ML-r²SCAN+rVV10 predicts that the (110) surface of Cs2ScAl2 (Cmcm) has a mean in-plane tensile surface stress of 0.29 N/m.
ML-r2SCAN gives a Mo3Co(101) slab (Immm, No. 71) a mean in-plane tensile surface stress of 2.36 N/m.
ML-r2SCAN gives the (001) surface of Y2Mo2O7 (Pnnm) a mean in-plane tensile surface stress of -0.09 N/m.
ML-r2SCAN gives the (001) surface of MgZr2Cu (P4/mmm) a mean in-plane tensile surface stress of 1.22 N/m.
ML-r2SCAN gives a LaIrSi2(010) slab (Cmcm, No. 63) a mean in-plane tensile surface stress of 0.46 N/m.
ML-r2SCAN gives a LaCrS3(100) slab (Pnma, No. 62) a mean in-plane tensile surface stress of 0.81 N/m.
ML-r2SCAN predicts that a BaPd2Sb2(001) slab (P2_1/m, No. 11) has a mean in-plane tensile surface stress of 0.92 N/m.
ML-r2SCAN predicts that a La2MgCdS5(100) slab (Cmc2_1, No. 36) has a mean in-plane tensile surface stress of 0.26 N/m.
ML-r2SCAN predicts that a K2SO3(001) slab (P2_1/c, No. 14) has a mean in-plane tensile surface stress of 0.19 N/m.
ML-r²SCAN+rVV10 predicts that a Sr2TaS4(010) slab (P2_1/m, No. 11) has a mean in-plane tensile surface stress of 0.23 N/m.
ML-r2SCAN predicts that a Ba3Ag2O5(100) slab (Immm, No. 71) has a mean in-plane tensile surface stress of 1.20 N/m.
ML-r²SCAN+rVV10 predicts that a Sn5S(130) slab (Immm, No. 71) has a mean in-plane tensile surface stress of 0.35 N/m.
ML-r2SCAN gives a CaSc2(10-10) slab (P6_3/mmc, No. 194) a mean in-plane tensile surface stress of 0.46 N/m.
ML-r2SCAN gives the (20-1) surface of Sr3GeSn3 (C2/m) a mean in-plane tensile surface stress of 0.71 N/m.
ML-r²SCAN+rVV10 gives a K2MoS4(100) slab (Pnma, No. 62) a mean in-plane tensile surface stress of 0.09 N/m.
ML-r²SCAN+rVV10 predicts that a C2H5RbN3O3PS2(001) slab (P-1, No. 2) has a mean in-plane tensile surface stress of 0.14 N/m.
ML-r²SCAN+rVV10 predicts that a Sr3GeSe(100) slab (Pnma, No. 62) has a mean in-plane tensile surface stress of 0.50 N/m.
ML-r2SCAN predicts that a Ta2N3(001) slab (Pnma, No. 62) has a mean in-plane tensile surface stress of -1.38 N/m.
ML-r2SCAN gives the (0001) surface of GdAl6Ge4 (R-3m) a mean in-plane tensile surface stress of 1.29 N/m.
ML-r²SCAN+rVV10 predicts that an Ag3RuCl8(110) slab (C222, No. 21) has a mean in-plane tensile surface stress of -0.01 N/m.
ML-r2SCAN predicts that a BaMnC(001) slab (P4/nmm, No. 129) has a mean in-plane tensile surface stress of 0.56 N/m.
ML-r2SCAN predicts that a Li4WO5(001) slab (I4/m, No. 87) has a mean in-plane tensile surface stress of 1.38 N/m.
ML-r2SCAN predicts that an Ag4AuF5(110) slab (Immm, No. 71) has a mean in-plane tensile surface stress of 0.36 N/m.
ML-r2SCAN predicts that a Ti2N2Se(30-31) slab (P6_3/mmc, No. 194) has a mean in-plane tensile surface stress of 1.16 N/m.